Machine-learning estimates, not calculations

α-Al2O3, Fe_Al-Ga_Al complex / ML-estimated HSE06 (remark: shallow levels aren't counted) / transition level above valence band (-2/-3): 7.99 eV